| compound | symmetry | system | method | remark | result |
|---|---|---|---|---|---|
| largely disordered Zr₃Cr on top of amorphous ZrO₂ | - | - | ML-r2SCAN | a learned potential made the glass; this method failed a lab check | gate electrode EWF 3.62 eV |
| monoclinic AlNbO₄ (110)/cubic GaAs (110) | - | - | ML-r²SCAN+rVV10 with HSE06 band edges | - | valence band offset of the film with respect to the substrate -3.54 eV |
| InAlSb (81.25% In)/InAlSb (43.75% In) heterojunction on a (110) MgTe substrate | - | - | ML-HSE06 + SOC | this method failed a lab check | valence band offset of the first layer with respect to the second layer 0.19 eV |
| LiBSeS | I2₁2₁2₁ | Se_S, at the allowed chemical potentials that minimize its formation energy | ML-r²SCAN with HSE06 band edges | further charges may be stable | E_form (E_F at midgap) 0.04 eV |